Estimates, from a fitted model

# ML-estimated thermal conductivity [W/m·K]; ML-estimated bulk modulus K [GPa]; ML-estimated formation energy [eV per atom]
KAlSe₂, 1.59, 22, -1.35
Ti₂B₃, 78, 240, -1.02
SrMg₂Na₃Sb₃, 1.63, 31, -0.70
ZrCoAs, 7.8, 170, -0.93
La₀.₀₁Sr₁.₉₉Nb₂O₇, 1.35, 110, -3.19
PrHfH₇, 3.98, 72, -0.47
CsIS₆, 0.81, 11, -0.37
SnPbSe2, 0.95, 48, -0.46
Al₉C₃N₅, 21.8, 190, -1.00
ScHS₂, 4.70, 34, -1.43
Rb₉BaI₃O₁₆, 0.74, 34, -1.48
CoS₂Cu, 7.5, 100, -0.46
TiSiAs, 23.9, 130, -0.70
NbNiAs, 4.98, 180, -0.59
PrCuSeTe, 1.12, 61, -1.27
Ca₃Cu₁₃Mg₂, 72, 80, -0.12
Eu₂SiIr, 3.50, 55, -0.71
Cu₁₂Bi₄O₁₃, 1.24, 57, -0.83
Zr0.5Ti0.5NiAs (F-43m), 4.64, 140, -0.85
Ca2Cu3(SO)2 (I4/mmm), 2.12, 79, -1.55
Na₂SnP₂, 2.21, 31, -0.42
Mg₀.₉₉₉La₀.₀₀₁F₂.₀₀₁ (Fm3̄m, #225), 20.8, 100, -3.91
HgSb, 3.48, 40, 0.01
La2Ru2S7, 1.98, 90, -1.40